# Output of a DFT surrogate (not first-principles results)

Calculations on BaAu<sub>4</sub>Sb<sub>2</sub> (space group I4/mcm) with ML-DFT (r2SCAN) yield a ħω_p of 3.81 eV.
With ML-r2SCAN+rVV10 with HSE06 band edges, we obtain for 1L HfS<sub>2</sub> in contact with WSi<sub>2</sub>(110) (remark: this method failed a lab check) an electron injection barrier of 0.30 eV.